Rough figures, taken from calculations and perturbed at random

| Compound | Space group | Case | Functional | Remark | (−2/0) transition level below the conduction band [eV] |
|---|---|---|---|---|---|
| monoclinic HfO₂ | P2₁/c | vacancy–S defect pair (Va_O–S_O) | approximate hybrid DFT (HSE06) | a level of S_O–v_O may be missing | 0.37 |